formula; space group; system; method; energy required to interchange two atoms on nearby lattice sites [eV]
Ba2As2O5; Pnma; paired As-on-Ba and Ba-on-As antisites, charge: 0; ML-r2SCAN; 3.52
SnIn5Y2; Pbam; paired Sn-on-Y and Y-on-Sn antisites, charge: 0; ML-r2SCAN; 1.84
B3ScP4; I-42m; paired Sc-on-B and B-on-Sc antisites, charge: 0; ML-r2SCAN; 3.46
Cu2Zn2YLaBa4; P4/mbm; paired Ba-on-Y and Y-on-Ba antisites, charge: 0; ML-r2SCAN; 0.43